Machine-learning estimates (not first-principles results)

ML-r2SCAN predicts that Cd2PdPuO6 [Pmm2, orthorhombic] has a single-crystal elastic constant C44 of 41.6 GPa. ML-r2SCAN+rVV10 predicts that Y2Se2S [Immm, orthorhombic] has a single-crystal elastic constant C44 of 14.1 GPa. ML-r2SCAN gives CaAu6Ga4 [P-6m2, hexagonal] a single-crystal elastic constant C44 of 20.3 GPa. ML-r2SCAN predicts that Zr4AlSnC2 [P-6m2, hexagonal] has a single-crystal elastic constant C44 of 95.1 GPa. ML-r2SCAN predicts that Y2PdPt3Al4 [P-4m2, tetragonal] has a single-crystal elastic constant C44 of 38.5 GPa. ML-r2SCAN gives Y3Mg15Sc2 [Pnma] a single-crystal elastic constant C44 of 30.1 GPa. ML-r2SCAN gives CaV2Ge2 [I4/mmm] a single-crystal elastic constant C44 of 57.4 GPa. ML-r2SCAN+U predicts that Mg3NiO4 [Cm, monoclinic] has a single-crystal elastic constant C44 of 54.9 GPa. ML-r2SCAN gives BaNi2As4 [Fddd] a single-crystal elastic constant C44 of 31.7 GPa. ML-r2SCAN gives SrRu3O9 [P2_1/m, monoclinic] a single-crystal elastic constant C44 of 88.1 GPa. ML-r2SCAN gives Ca4Mn3CrIr2N7 [P1, triclinic] a single-crystal elastic constant C44 of 53.7 GPa. ML-r2SCAN predicts that Ir3Sn [P2/m, monoclinic] has a single-crystal elastic constant C44 of 107.2 GPa. ML-r2SCAN+rVV10 predicts that ordered SmSb0.25As0.75 [Pmmm, orthorhombic] has a single-crystal elastic constant C44 of 44.2 GPa. ML-r2SCAN+U gives KFe(HCS2)3 [C2/c, monoclinic] a single-crystal elastic constant C44 of 7.3 GPa. ML-r2SCAN gives Ni4GaGe3 [P2_1/m, monoclinic] a single-crystal elastic constant C44 of 90.5 GPa. ML-r2SCAN gives Cr4C [Pm-3m] a single-crystal elastic constant C44 of 110.4 GPa.